Rough figures, taken from calculations and perturbed at random

approximate HSE06 run on monoclinic ZrO2 [P21/c], Sr_Zr substitutional defect next to La substituting for Zr (remark: the host may rearrange around La_Zr–Sr_Zr(-1)) finished: -1/-3 charge-state transition energy above the VBM = 1.88 eV
approximate HSE06 run on HfO2 [Pca21], complex of a C atom occupying an O site and Zr at a Hf site finished: pair binding energy at total charge -2 = 0.17 eV
approximate HSE06 run on wurtzite AlN [P63mc], Ga_Al-Ga_Al pair finished: binding energy with the Fermi level at the conduction band's bottom = 0.1 eV
approximate HSE06 run on 4H-SiC, interstitial C beside As in place of one Si atom finished: ε(0/-1) referenced to the valence band edge = 1.89 eV